ML-DFT-r2SCAN gives hexagonal TiNiIr2 (No. 194) a ferromagnetic stabilization energy relative to the lowest competing magnetic order of 2 meV per magnetic atom.
ML-DFT-r2SCAN gives tetragonal Ag2Sc9Al (No. 123) a R(633 nm) of 58 %.